1. Pt3Sn/ZnTe(110) metal-semiconductor junction: ML-r2SCAN meta-GGA interfacial energy 0.7 J/m^2